Predictions of a model fitted to DFT (not calculations).

Q: What does ML-r²SCAN give for the interface between Hf3Mg and a-SiO2 (remark: a learned potential made the glass; this method failed a lab check)?
A: The effective work function of the metal on the dielectric is 3.39 eV.

Task: estimate the ML-r²SCAN result for the interface between AuBe and a-Al2O3 (remark: a learned potential made the glass; this method failed a lab check).
Answer: effective work function of the metal on the dielectric 4.06 eV

Task: estimate the ML-r²SCAN result for the interface between Hf3Mo and a-HfSiO4 (remark: a learned potential made the glass; this method failed a lab check).
Answer: effective work function of the metal on the dielectric 3.92 eV

Task: estimate the ML-r²SCAN result for the interface between NbMo and a-HfSiO4 (remark: a learned potential made the glass; this method failed a lab check).
Answer: effective work function of the metal on the dielectric 4.08 eV

Q: What does ML-r²SCAN give for the interface between In3Tl and a-Al2O3 (remark: a learned potential made the glass; this method failed a lab check)?
A: The effective work function of the metal on the dielectric is 3.86 eV.

Q: What does ML-r²SCAN give for the interface between crystalline Zr3Tl and a-HfO2 (remark: a learned potential made the glass; this method failed a lab check)?
A: The effective work function of the metal on the dielectric is 3.58 eV.

Q: What does ML-r²SCAN give for the interface between Co3Pb and a-HfO2 (remark: a learned potential made the glass; this method failed a lab check)?
A: The effective work function of the metal on the dielectric is 4.28 eV.

Q: What does ML-r²SCAN give for the interface between CoAs and a-ZrO2 (remark: a learned potential made the glass; this method failed a lab check)?
A: The effective work function of the metal on the dielectric is 4.60 eV.

Task: estimate the ML-r²SCAN result for the interface between Ru3Rh and a-Al2O3, interfacial oxygen 4.5 nm⁻² (remark: a learned potential made the glass; this method failed a lab check).
Answer: effective work function of the metal on the dielectric 5.49 eV

Task: estimate the ML-r²SCAN result for the interface between ScY and a-SiO2 (remark: a learned potential made the glass; this method failed a lab check).
Answer: effective work function of the metal on the dielectric 3.23 eV

Task: estimate the ML-r²SCAN result for the interface between crystalline TaWN2 and a-HfSiO4, interfacial oxygen 2 nm⁻² (remark: a learned potential made the glass; this method failed a lab check).
Answer: effective work function of the metal on the dielectric 5.47 eV

Task: estimate the ML-r²SCAN result for the interface between Fe3Cr and a-Al2O3 (remark: a learned potential made the glass; this method failed a lab check).
Answer: effective work function of the metal on the dielectric 4.30 eV

Q: What does ML-r²SCAN give for the interface between Co3Ni and a-ZrO2 (remark: a learned potential made the glass; this method failed a lab check)?
A: The effective work function of the metal on the dielectric is 4.37 eV.

Q: What does ML-r²SCAN give for Cl3Tc on amorphous ZrO2 (remark: a learned potential made the glass; this method failed a lab check)?
A: The effective work function of the metal on the dielectric is 4.29 eV.

Q: What does ML-r²SCAN give for Nb3Ag on amorphous ZrO2 (remark: a learned potential made the glass; this method failed a lab check)?
A: The effective work function of the metal on the dielectric is 3.90 eV.

Q: What does ML-r²SCAN give for largely disordered LaRe on amorphous ZrO2 (remark: a learned potential made the glass; this method failed a lab check)?
A: The effective work function of the metal on the dielectric is 3.46 eV.